# A fitted model's guesses for materials that may not exist (not first-principles results)

We ran ML-PBEsol on Ba6Ge2Bi (Immm) and found that its K0 is 21.9 GPa.
We ran ML-r2SCAN with HSE06 band edges on a ZrRh3 contact to BAs (001) (remark: this method failed a lab check) and found that its n-type barrier height is 1.32 eV.
When the interface of BiGaO3 with K0.5Na0.5Ta0.25Nb0.75O3, strained to SrTiO3 (001) is calculated with an ML model of a dielectric-dependent hybrid+SOC (remark: this method failed a lab check), the valence-band edge of the first layer above that of the second layer is 0.90 eV.
We ran ML-r2SCAN+rVV10 on Si8O (Pca2_1) and found that its hole effective mass mh* is 0.40 m₀.
When TiPtS3 (R-3) is calculated with ML-r2SCAN (remark: without LO-TO splitting), the highest optical phonon frequency at Γ is 384 cm^-1.
When a-SiYTaOx (Si:Y:Ta = 56:35:9) is calculated with an ML model of a learned potential, the density ρ is 3.84 g/cm3.
When a-SiLaOx (Si:La = 53:47) is calculated with ML-r2SCAN+rVV10 (remark: a learned potential made the glass), the elastic modulus is 76 GPa.
We ran ML-HSE06 on a Ga-on-Hg antisite (GaHg) in HgGaON (Pca2_1) (remark: further charges may be stable) and found that its trap level Et − Ev (0/+1) is 1.23 eV.
When V2Cu3Ag3Se4S4 (C2/m) is calculated with ML-r2SCAN, the ΔHf is -0.51 eV per atom.
When the YGaI bilayer is calculated with ML-r2SCAN+rVV10 (remark: this method failed a lab check), the work of separation is 0.236 J/m2.
We ran ML-r2SCAN+rVV10 on a-Zr-Si-Hf-Sr-O-N (cation ratio Zr:Si:Hf:Sr = 70:11:10:9, N/(N+O) = 0.32) (remark: a learned potential made the glass) and found that its elastic modulus is 131 GPa.
When the (112) Ca4ZnS5 surface (Immm) (from the bulk band edges) is calculated with ML-r2SCAN, the ionisation energy is 5.03 eV.
We ran an ML model of a learned potential on a-ScTeOx (Sc:Te = 63:37) and found that its density ρ is 4.29 g/cm3.
We ran ML-r2SCAN on amorphous As42Fe26Hf18Ba14 oxide (remark: a learned potential made the glass) and found that its εs is 11.7.
When a-Ga–Si (68 at.% Ga and 32 at.% Si) is calculated with ML-r2SCAN+D3 (remark: a learned potential made the glass), the predicted gap without tail states is 1.76 eV.
When phenakite (beryllium orthosilicate) (temperature: 300) is calculated with ML-r2SCAN, the directionally averaged lattice thermal conductivity κl at room temperature for a monoisotopic composition (Peierls–Boltzmann equation, r2SCAN) is 65 W/m-K.
We ran ML-r2SCAN on CoBiSb2Ir2S3 (P2_12_12_1) and found that its modulus of rigidity (G) is 84 GPa.
We ran ML-r2SCAN on amorphous Si54Ca20Al16B10 oxynitride with 34% N (remark: a learned potential made the glass) and found that its εs is 7.9.
When Na2MnCl6 (R-3) is calculated with ML-r2SCAN+U+rVV10, the effective mass of electrons is 3.8 m₀.
When tetragonal AcOBr (001) with a cubic LaMg (100) overlayer is calculated with ML-r2SCAN+rVV10 with HSE06 band edges (remark: this method failed a lab check), the n-type barrier height is 0.44 eV.
When the (211) BaCu4Ge2 surface (I4/mcm) is calculated with an ML model of the study of adsorption in HSE06 (starting from r2SCAN's structures), the hybrid-DFT (HSE06) adsorption energy for *O is -0.26 eV.
When Ag (001) on La-terminated La2SiO5 (010) is calculated with ML-r2SCAN+rVV10 with HSE06 band edges, the n-type barrier height is 2.52 eV.
When K2AsSn2 (I41/amd) is calculated with ML-r2SCAN, the K0 is 18.6 GPa.
When Ga8Cr6O27F (P1) is calculated with ML-r2SCAN, the K0 is 86 GPa.
When a single copper impurity atom in body-centered cubic elemental tantalum is calculated with ML-r2SCAN, the dissolution energy from the elemental solute is 0.69 eV.
We ran ML-r2SCAN with HSE06 band edges on a Fe-on-Al substitution (FeAl) in ordered Al1.2In0.8GeTe2 (P4_2/mcm) (defect formation energy minimized over growth conditions) (remark: further charges may be stable) and found that its midgap formation energy is 1.01 eV.
We ran ML-r2SCAN on the (101) CaSc28Ga14C8 surface (I4_1/amd) and found that its surface energy per unit area is 1.50 J/m2.
When Nb3NiB7 (Cm) is calculated with ML-PBEsol, the modulus of rigidity (G) is 192 GPa.
When a NiB contact to AlGaN2 (000-1) is calculated with ML-r2SCAN, the interface energy per unit area is 1.54 J/m2.
When the interface of In0.5Al0.0625Ga0.4375As with InxAl1−xAs (x = 0.5), strained to InP (001) is calculated with ML-HSE06+SOC (remark: this method failed a lab check), the valence-band edge of the first layer above that of the second layer is 0.24 eV.
We ran ML-r2SCAN+rVV10 on a film of zircon-type ZrSiO4 (110) on C-type Dy2O3 (110) (remark: this method failed a lab check) and found that its work of separation is 1.48 J/m2.
We ran ML-r2SCAN on Ca8YB3Pd3 (Cm) and found that its ΔHf is -0.35 eV per atom.